A fitted model's guesses for possibly hypothetical materials (not calculations).

With ML-r2SCAN, we obtain for a dilute Pt impurity in cubic Pd in Fm-3m a solution energy relative to the elemental solute of -0.1 eV. Calculations on cubic Y3InB in Pm-3m with ML-r2SCAN yield a plasma energy ħω_p (r2SCAN) of 2.7 eV. With ML-HSE06, we obtain for orthorhombic Sr2PdPtAl4 in Amm2 a predicted bandgap of 0.0 eV. With ML-r2SCAN, we obtain for Nb2In3P2 in C2/m a B_0 of 89 GPa. Calculations on trigonal Mg15ScTaFeRu6 in P-31m with ML-r2SCAN yield a B_0 of 82 GPa. With ML-r²SCAN+rVV10, we obtain for melt-quenched amorphous Se64Sb19Ta17 (remark: a learned potential made the glass) a Young's modulus E of 26 GPa. Calculations on one bismuth and one yttrium atom with their lattice sites swapped in monoclinic YBi3S6 in P2_1/m (charge: 0) with ML-r²SCAN+rVV10 yield a ΔE for site exchange of a nearby atom pair of 0.2 eV. With ML-r²SCAN with HSE06 band edges, we obtain for a Ge-on-P substitution (GeP) in orthorhombic FeP4 in C222_1 (Δμ at the growth limit of lowest defect ΔH_f) (remark: further charges may be stable) a midgap formation energy of 0.8 eV. With ML-r²SCAN+rVV10 with HSE06 band edges, we obtain for interstitial Cd (Cd_i) in tetragonal Rb2CdBr4 in I4/mmm (Δμ at the growth limit of lowest defect ΔH_f) (remark: further charges may be stable) a midgap formation energy of -0.1 eV. Calculations on the (1 0 0) orthorhombic Zr3CoC4 surface in Immm with ML-r²SCAN+rVV10 yield a work function of 3.8 eV. Calculations on the (1 1 1) tetragonal AlPdGe2 surface in P4/mmm with ML-RPBE yield a H adsorption energy (RPBE) of 0.2 eV. Calculations on the (0 1 0) monoclinic Ag2Cr3NbS8 surface in P2/m (from the bulk band edges) with ML-HSE06 yield an ionization potential of 5.8 eV. With ML-r2SCAN, we obtain for monoclinic Ti4TaRu in C2/m a B_0 of 156 GPa. With ML-PBEsol, we obtain for hexagonal Zr4NiC3 in P6_3/mmc a B_0 of 186 GPa. With ML-r²SCAN+rVV10 with HSE06 band edges, we obtain for R-3c AlF3(0001) on Cm B4C(010), fit 2 a valence band offset of AlF3 with respect to B4C of -5.8 eV. Calculations on Rb2Li2US4 in C2/m with ML-r²SCAN+rVV10 yield an E_f of -1.7 eV/atom. Calculations on the (0 1 0) monoclinic Li5NbO5 surface in C2/m with ML-r2SCAN yield an ionization potential of 5.7 eV. Calculations on the (201) surface of ZrCr4Si2 in P42/mnm with ML-r2SCAN yield a work function of 4.2 eV. With ML-r2SCAN, we obtain for hexagonal Ba2Ca3Mg2Al3ZnB12 in P-62m a B_0 of 82 GPa. With ML-r2SCAN, we obtain for melt-quenched amorphous HfO2-ZrO2-B2O3-Ta2O5 (molar ratio 70.4:17.9:6.1:5.6) (remark: a learned potential made the glass) a dielectric constant κ (static) of 18. Calculations on Ta3Bi on amorphous HfO2 with ML-r2SCAN (remark: a learned potential made the glass; this method failed a lab check) yield a WF_eff of 4.0 eV. Calculations on orthorhombic Ta6W5Ga in Immm with ML-r2SCAN yield a plasma frequency of 4.1 eV. Calculations on langbeinite-type Rb2Mg2W3O12 with ML-r2SCAN yield an ε_∞ of 2.7. With ML-r²SCAN with HSE06 band edges, we obtain for a H-on-O substitution (HO) in inverse spinel MgGa2O4 in P4_122 (Δμ at the growth limit of lowest defect ΔH_f) (remark: further charges may be stable) a midgap formation energy of 0.7 eV.